Properties predicted by machine learning for possibly hypothetical materials

tetragonal YAg2Zn4 (No. 139) by ML-r2SCAN -> elastic constant (C12) 75 GPa